# Estimates from a network trained on simulations for possibly hypothetical materials

Formula & Method & Remark & E-modulus [GPa] \\
\hline
a-Ca-Al-O (cation ratio Ca:Al = 55:45) & ML-r2SCAN+rVV10 & a learned potential made the glass & 87 \\